## Ca2C3N4 [P-4m2]
ML-r2SCAN and r2SCAN+rVV10 results
clamped-ion dielectric permittivity ε(∞): 3.18

## BaCaZr₂O₆ [Cc, monoclinic]
ML-HSE06 results
clamped-ion dielectric permittivity ε(∞): 4.01